A fitted model's guesses for possibly hypothetical materials (not first-principles results).

compound & theory & remark & estimated Tauc gap [eV] \\
\hline
amorphous Ga26Zr17Se57 & ML-r²SCAN with HSE06's shift & a learned potential made the glass; this method failed a lab check & 1.84 \\
amorphous Ti49Zr34La17 oxide & ML-r²SCAN with HSE06's shift & a learned potential made the glass; this method failed a lab check & 4.33 \\
amorphous In24Se37S39 & ML-r²SCAN with HSE06's shift & a learned potential made the glass; this method failed a lab check & 1.50 \\
amorphous In$_{16}$Ge$_{14}$Se$_{70}$ & ML-r²SCAN with HSE06's shift & a learned potential made the glass; this method failed a lab check & 1.54 \\
amorphous Zr61Al30Si9 oxide & ML-r²SCAN with HSE06's shift & a learned potential made the glass; this method failed a lab check & 5.32 \\
amorphous Hf82W9Ti9 oxide & ML-r²SCAN with HSE06's shift & a learned potential made the glass; this method failed a lab check & 4.17 \\
amorphous Hf56Y29Ta9Co6 oxide & ML-r²SCAN with HSE06's shift & a learned potential made the glass; this method failed a lab check & 4.82 \\
amorphous 44.2ZrO$_{2}$–16.3Ta$_{2}$O$_{5}$–25.6BaO–14SiO$_{2}$ (mol%) & ML-r²SCAN with HSE06's shift & a learned potential made the glass; this method failed a lab check & 5.14 \\